Estimated by a model fitted to DFT

Within ML-estimated r2SCAN, Ru in interstitial configuration in the +2 charge state in monoclinic HfO2 is found to have an energy barrier for diffusion (excluding formation) of 3.62 eV.